Machine-learning estimates, not calculations

surrogate HSE06 run on rutile SnO2, Cr_i in charge state +1 finished: energy barrier for diffusion (excluding formation) = 0.48 eV
estimated r2SCAN run on InGaAs2, interstitial Hf atom in charge state +4, ordered zinc-blende finished: hopping barrier for long-range diffusion = 1.61 eV
ML-estimated HSE06 run on SiC (F-43m), Hf(i) carrying total charge 0, 3C finished: activation energy for migration = 1.92 eV
ML-predicted r2SCAN meta-GGA run on ZnO (zinc(II) oxide) (P63mc), interstitial vanadium diffusion, wurtzite, q=0 finished: migration barrier = 0.93 eV
surrogate HSE06 run on MgO, Ga interstitial carrying total charge -1, rock-salt finished: diffusion barrier = 0.91 eV
estimated r2SCAN run on ZrN (Fm-3m), vacancy-mediated Ag_N (V_N partner), rock-salt finished: kinetic barrier to long-range diffusion = 4 eV
surrogate r2SCAN run on wurtzite AlN, interstitially diffusing Mn in the +1 charge state finished: activation energy for migration = 2.51 eV
surrogate r2SCAN run on Ge (Fd-3m), Mo hopping via vacancies, diamond-cubic, on Ge's site, paired with a vacancy of Ge, charge 0 finished: energy barrier for diffusion (excluding formation) = 1.53 eV
ML-estimated HSE06 run on AlAs, Ni interstitial in charge state +1, zinc-blende finished: diffusion barrier = 0.34 eV
ML-estimated r2SCAN run on ZrSiO4, interstitial Br, q = -1, zircon-type finished: long-range migration barrier = 0.2 eV
ML-predicted r2SCAN run on ZnS (F-43m), Te substituting S and migrating via a S vacancy with charge +2, zinc-blende finished: energy barrier for diffusion (excluding formation) = 2.05 eV
ML-estimated r2SCAN run on α-quartz SiO2, B_i in the 0 charge state finished: migration barrier = 2.1 eV
ML-HSE06 run on cuprite cuprous oxide, interstitial vanadium diffusion, q=+2 finished: migration barrier = 0.72 eV
ML-predicted r2SCAN run on CdTe, Cr on interstitial sites in charge state 0, zinc-blende finished: migration barrier = 0.51 eV
surrogate HSE06 run on wurtzite GaN, Ni_Ga + V_Ga complex [-2] finished: diffusion barrier = 2.58 eV
ML-HSE06 run on ZnTe (F-43m), vacancy-assisted O on Te sites (with V_Te) in charge state 0, zinc-blende finished: rate-limiting migration barrier = 2.1 eV
estimated r2SCAN run on fluorite CaF2, Sb on interstitial sites with charge -1 finished: migration barrier = 0.7 eV
ML-predicted r2SCAN run on TaC (Fm-3m), vacancy-mediated gallium diffusion, rock-salt, on Ta's site, paired with a vacancy of Ta finished: hopping barrier for long-range diffusion = 4.71 eV
ML-estimated r2SCAN run on C (Fd-3m), Nb migration by the vacancy mechanism, diamond-cubic, on C's site, paired with a vacancy of C, charge +1 finished: migration barrier = 9.44 eV
ML-r2SCAN run on BAs (F-43m), Cr(i)^+2, zinc-blende finished: activation energy for migration = 2.15 eV
ML-HSE06 run on LaAlO3, Nb_i [+1], rhombohedral finished: energy barrier for diffusion (excluding formation) = 1.61 eV
ML-predicted r2SCAN run on rutile GeO₂ (P4₂/mnm, #136), interstitial vanadium diffusion, q = +5 finished: migration barrier = 0.88 eV
ML-predicted r2SCAN run on tetragonal SrTiO3, diffusing Se interstitials, q = +2 finished: migration energy = 1.06 eV
surrogate r2SCAN run on YF3 (Pnma), migration of interstitial As, orthorhombic, charge +3 finished: migration energy = 1.8 eV